These calculated values have been blurred a little, so none is exact

approximate HSE06 hybrid DFT predicts that P on C's site next to S on C's site in 4H-SiC (P63mc) (remark: at or just beyond a band edge in HSE06) has a (0/-) level's depth below the conduction band minimum of -0.51 eV.